Properties predicted by machine learning for known or invented materials (not first-principles results):

crystal, symmetry, theory, remark, result
amorphous Zr44Ta56 at 2.318 g/cm³, -, ML-r²SCAN+rVV10, a learned potential made the glass, modulus of elasticity 96 GPa
CoPtTaO6, P42nm, ML-r²SCAN+U, -, shear modulus 103 GPa